Predictions of a model fitted to DFT for materials that may not exist (not first-principles results).

Q: What does ML-r2SCAN give for La2Ir3Br (P-6m2)?
A: The energy of the lowest-lying plasmon is 11.5 eV.